# Predictions of a model fitted to DFT for known or invented materials (not calculations)

With ML-HSE06 + SOC, we obtain for the GaSb/In0.625Al0.375As0.5Sb0.5 heterojunction, (001) orientation, at the in-plane lattice constant of GaSb (remark: this method failed a lab check) a hole barrier from the first layer into the second of 0.38 eV.
With ML-HSE06 + SOC, we obtain for the Ge/GaAs0.375P0.625 heterojunction, (001) orientation, at the in-plane lattice constant of Ge (remark: this method failed a lab check) a hole barrier from the first layer into the second of 0.68 eV.
Calculations on the Al0.5625Ga0.4375As0.8125Sb0.1875/AlAs heterojunction, (110) orientation, at the in-plane lattice constant of AlP0.375Sb0.625 with ML-HSE06 + SOC (remark: this method failed a lab check) yield a hole barrier from the first layer into the second of 0.43 eV.
Calculations on the In0.8125Al0.1875P/GaP heterojunction, (001) orientation, at the in-plane lattice constant of GaAs with ML-HSE06 + SOC (remark: this method failed a lab check) yield a hole barrier from the first layer into the second of -0.16 eV.
With ML-HSE06 + SOC, we obtain for InAs0.3125P0.6875/GaAs on GaAs(001) (remark: this method failed a lab check) a hole barrier from the first layer into the second of -0.04 eV.
Calculations on the GaAs/In0.3125Al0.6875As heterojunction, (110) orientation, at the in-plane lattice constant of GaAs with ML-HSE06 + SOC (remark: this method failed a lab check) yield a hole barrier from the first layer into the second of 0.20 eV.
Calculations on the GaAs0.625P0.375/AlP heterojunction, (110) orientation, at the in-plane lattice constant of AlAs0.1875P0.8125 with ML-HSE06 + SOC (remark: this method failed a lab check) yield a hole barrier from the first layer into the second of 1.03 eV.
With ML-HSE06 + SOC, we obtain for the MgS/GaP heterojunction, (110) orientation, at the in-plane lattice constant of GaAs0.625P0.375 (remark: this method failed a lab check) a hole barrier from the first layer into the second of -2.15 eV.
With ML-HSE06 + SOC, we obtain for In0.25Ga0.75Sb/In0.4375Al0.4375Ga0.125As0.3125P0.6875 on GaSb(001) (remark: this method failed a lab check) a hole barrier from the first layer into the second of 0.85 eV.
Calculations on InP/In0.875Al0.125As0.5625Sb0.4375 on In0.6875Al0.3125As(001) with ML-HSE06 + SOC (remark: this method failed a lab check) yield a hole barrier from the first layer into the second of -0.90 eV.
Calculations on the Zn0.1875Cd0.8125Se/AlSb heterojunction, (001) orientation, at the in-plane lattice constant of InP with ML-HSE06 + SOC (remark: this method failed a lab check) yield a hole barrier from the first layer into the second of -1.34 eV.
Calculations on the Ge/Si0.5Ge0.5 heterojunction, (001) orientation, at the in-plane lattice constant of ZnS0.875Se0.125 with ML-HSE06 + SOC (remark: this method failed a lab check) yield a hole barrier from the first layer into the second of 0.51 eV.
Calculations on ZnO/Mg0.0625Zn0.9375O on GaN(10−10) with ML-HSE06 + SOC (remark: this method failed a lab check) yield a hole barrier from the first layer into the second of 0.04 eV.
Calculations on the Si0.09375Ge0.90625/In0.1875Al0.6875Ga0.125P heterojunction, (001) orientation, at the in-plane lattice constant of Ge with ML-HSE06 + SOC (remark: this method failed a lab check) yield a hole barrier from the first layer into the second of 1.26 eV.
Calculations on the Si/Si0.34375Ge0.5625Sn0.09375 heterojunction, (001) orientation, at the in-plane lattice constant of Ge with ML-HSE06 + SOC (remark: this method failed a lab check) yield a hole barrier from the first layer into the second of -0.39 eV.
Calculations on the InAs0.5P0.3125Sb0.1875/Al0.375Ga0.625Sb heterojunction, (001) orientation, at the in-plane lattice constant of InAs with ML-HSE06 + SOC (remark: this method failed a lab check) yield a hole barrier from the first layer into the second of -0.35 eV.